Calculated results with some random noise added

We ran approximate HSE06 on a Mg_Si substitution in α-quartz SiO2 and found that its -1/-2 level relative to the VBM is 3.27 eV.